Predictions of a model fitted to DFT for real and hypothetical materials (not first-principles results)

AlPb2 in I4/mcm, (100) surface / ML-r2SCAN / E_vac − EF: 3.94 eV